Machine-learning estimates, not calculations

We ran surrogate HSE06 on As on Si's site next to Te on C's site in 4H-SiC and found that its binding energy (positive if they attract) (between neutral defects) is 0.55 eV. When the vanadium interstitial paired with the vanadium interstitial in ferroelectric orthorhombic HfO$_{2}$ is calculated with surrogate HSE06, the association energy for vanadium$_{i}$ (q = -1) + vanadium$_{i}$ (q = -1) ⇌ (vanadium$_{i}$–vanadium$_{i}$) (q = -2) (energy cost of separating the pair) is 0.89 eV. We ran surrogate HSE06 on Ag hopping via vacancies in Al2O3 in R-3c (corundum, on Al's site, paired with a vacancy of Al, charge -4) and found that its activation energy for migration is 2.36 eV.